{"formula": "Ba2LaPaAs4", "sg": "P2/m, #10", "xc": "ML-r2SCAN+rVV10", "conduction-band effective mass [m₀]": 0.38}
{"formula": "PbV2O6", "sg": "C2/m", "xc": "ML-r2SCAN meta-GGA", "conduction-band effective mass [m₀]": 5.1}
{"formula": "CdRe2O8", "sg": "P-3m1", "xc": "ML-r2SCAN meta-GGA", "conduction-band effective mass [m₀]": 4.0}
{"formula": "K5V2S6", "sg": "P21/m, #11", "xc": "ML-r2SCAN+rVV10", "conduction-band effective mass [m₀]": 7.9}
{"formula": "Sr3CaNi4S2F12", "sg": "C2/c, #15", "xc": "ML-r2SCAN+U", "conduction-band effective mass [m₀]": 9.3}
{"formula": "PtAuF6", "sg": "C2/c, #15", "xc": "ML-r2SCAN meta-GGA", "conduction-band effective mass [m₀]": 6.7}
{"formula": "Ag4PbPtO6", "sg": "P-4, #81", "xc": "ML-r2SCAN meta-GGA", "conduction-band effective mass [m₀]": 0.53}
{"formula": "Rb2LiBP2", "sg": "C2/m, #12", "xc": "ML-r2SCAN+rVV10", "conduction-band effective mass [m₀]": 1.02}
{"formula": "C13H23N3O3", "sg": "P1, #1", "xc": "ML-r2SCAN+U, without spin-orbit coupling, over all directions", "conduction-band effective mass [m₀]": 6.9}
{"formula": "Dy2NiCrO6", "sg": "P21/c, #14", "xc": "ML-r2SCAN+U", "conduction-band effective mass [m₀]": 5.0}
{"formula": "Ag2SnSe3", "sg": "Cmc21, #36", "xc": "ML-r2SCAN+rVV10", "conduction-band effective mass [m₀]": 0.075}
{"formula": "C16H14BrNO4", "sg": "P21", "xc": "ML-r2SCAN meta-GGA", "conduction-band effective mass [m₀]": 9.2}
{"formula": "Na3Pb2US6", "sg": "C2/m, #12", "xc": "ML-r2SCAN meta-GGA", "conduction-band effective mass [m₀]": 13.8}
{"formula": "C7H15B10N", "sg": "P1", "xc": "ML-r2SCAN+rVV10", "conduction-band effective mass [m₀]": 7.0}
{"formula": "ZnGe2I6", "sg": "P-42m, #111", "xc": "ML-r2SCAN+rVV10", "conduction-band effective mass [m₀]": 0.47}
{"formula": "NiV4O4(PO4)4", "sg": "P-1", "xc": "ML-r2SCAN+U", "conduction-band effective mass [m₀]": 6.5}
{"formula": "CsF2Cl", "sg": "Pmmn", "xc": "ML-r2SCAN+rVV10", "conduction-band effective mass [m₀]": 2.9}
{"formula": "KSrBiCl6", "sg": "C2/c, #15", "xc": "ML-r2SCAN+rVV10", "conduction-band effective mass [m₀]": 2.73}
{"formula": "La2O3", "sg": "P-3m1, #164", "xc": "ML-r2SCAN meta-GGA", "conduction-band effective mass [m₀]": 1.22}
{"formula": "NaCr5S8", "sg": "Cm", "xc": "ML-r2SCAN meta-GGA", "conduction-band effective mass [m₀]": 2.52}
{"formula": "Ca6Ga4Si3Ge2O22", "sg": "P21/m", "xc": "ML-r2SCAN meta-GGA", "conduction-band effective mass [m₀]": 0.46}
{"formula": "Tl5CrBr8", "sg": "Cmmm, #65", "xc": "ML-r2SCAN+U+rVV10", "conduction-band effective mass [m₀]": 7.4}
{"formula": "LaHf3Zn4SbO13", "sg": "P-1, #2", "xc": "ML-r2SCAN+rVV10", "conduction-band effective mass [m₀]": 1.04}
{"formula": "SrCaCu2O4", "sg": "I4/mmm, #139", "xc": "ML-r2SCAN meta-GGA", "conduction-band effective mass [m₀]": 0.86}